{"compound": "MgPd2", "space_group": "Fd-3m, no. 227", "system": "(110)-oriented surface", "method": "ML-RPBE", "adsorption energy of CO by RPBE [eV]": -1.2}